ML-r²SCAN+rVV10 predicts that trigonal CaAc₂Te₃ in P3̄m1 has an interband contribution to ε_2 at 1 eV of 7.
ML-r2SCAN predicts that orthorhombic Cr₂Mo₂As₆Ir₇ in Fmmm has a second-order elastic constant C11 of 333 GPa.
ML-r²SCAN+rVV10 gives orthorhombic Pd₂GeSe₆ in Cccm an optical absorption per unit volume of a small spherical particle in water between 400 and 700 nm of 15 μm²/μm³.
ML-r2SCAN predicts that tetragonal NbW₆Mo in P4/mmm has a 550 nm reflectance of 55 %.
ML-r2SCAN gives monoclinic BAl₇N₈ in Cm a maximum thickness-shear-mode (TSM) coupling coefficient k² of 6 %.
ML-r2SCAN gives monoclinic Er₂Cr₂C₃ in C2/m a 450 nm reflectance of 41 %.
ML-r2SCAN predicts that trigonal ScAl₁₅Ag₂Mo₂Ru₁₂ in P3̄m1 has a second-order elastic constant C44 of 89 GPa.
ML-r²SCAN with HSE06 band edges predicts that a V_O center in tetragonal indium monoxide in I4/mmm (in the growth regime where the defect forms most readily) (remark: further charges may be stable) has a formation energy in the +1 charge state with the Fermi level at the valence band maximum of -0.1 eV.
ML-r²SCAN+rVV10 gives Cs2ZnCl4 in Pnma a high-frequency edge of the phonon DOS of 327 cm-1.
ML-r2SCAN gives hexagonal Sc₂Ir₁₂Ge₇ in P6̄ a DOS(E_F) of 0.31 per eV per atom.
ML-r2SCAN gives Pb6Al10O21 in P-1 a transverse elastic wave velocity v_t of 2.5 km s⁻¹.
ML-r²SCAN+rVV10 gives the triclinic C₂₈H₂₈Cu₂I₂N₆S₂ (011) surface in P1̄ (from the bulk band edges) an electron affinity χ of 3.1 eV.
ML-r²SCAN+rVV10 gives monoclinic NbAl₄Si₈Bi₃ in P2/c a 450 nm reflectance of 55 %.
ML-r²SCAN with HSE06 band edges gives a film of Ta₃B₄ on GaN(0001̄) (remark: this method failed a lab check) a hole Schottky barrier of 2.6 eV.
ML-r2SCAN predicts that cubic TaMn₅Cu₃Ru₂ in F4̄3m has a volume per atom of 13 Å^3/atom.
ML-r²SCAN+rVV10 with HSE06 band edges predicts that trigonal Ge₂As₂Te₅(0001)/hexagonal AlN(101̄0) has a conduction-band offset (Ge₂As₂Te₅ minus AlN) of -3.6 eV.